crystal  functional  remark  φ_Bn [eV]
Zn(10-10)/single-layer GaTe contact  ML-r2SCAN+rVV10 with HSE06 band edges  this method failed a lab check  0.7
monolayer InSe on NbN(100)  ML-r2SCAN+rVV10 with HSE06 band edges  this method failed a lab check  0.3
Pb(110)/single-layer GaS contact  ML-r2SCAN+rVV10 with HSE06 band edges  this method failed a lab check  0.4
TiS2/single-layer BiOI contact  ML-r2SCAN+rVV10 with HSE06 band edges  this method failed a lab check  1.1
V(110)/single-layer antimonene contact  ML-r2SCAN+rVV10 with HSE06 band edges  this method failed a lab check  0.8
MoSi2(110)/single-layer arsenene contact  ML-r2SCAN+rVV10 with HSE06 band edges  this method failed a lab check  0.7
Mo(110)/single-layer Bi2Te3 contact  ML-r2SCAN+rVV10 with HSE06 band edges  this method failed a lab check  -0.7
Cd(0001)/single-layer GaTe contact  ML-r2SCAN+rVV10 with HSE06 band edges  this method failed a lab check  0.4
monolayer GaS on Mo(100)  ML-r2SCAN+rVV10 with HSE06 band edges  this method failed a lab check  1.5
monolayer α-In2Se3 (tetrahedral In down) on As(01-12)  ML-r2SCAN+rVV10 with HSE06 band edges  this method failed a lab check  0.5
monolayer HfSe2 on Mg(10-10)  ML-r2SCAN+rVV10 with HSE06 band edges  this method failed a lab check  0.2
TiS2/single-layer MoSi2N4 contact  ML-r2SCAN+rVV10 with HSE06 band edges  this method failed a lab check  1.9
monolayer WSSe (S side down) on Al(111)  ML-r2SCAN+rVV10 with HSE06 band edges  this method failed a lab check  0.4
TaN(100)/single-layer SnSe2 contact  ML-r2SCAN+rVV10 with HSE06 band edges  this method failed a lab check  0.1
monolayer antimonene on NiSi2(111)  ML-r2SCAN+rVV10 with HSE06 band edges  this method failed a lab check  0.9
HfSiS/single-layer Bi2Se3 contact  ML-r2SCAN+rVV10 with HSE06 band edges  this method failed a lab check  -0.6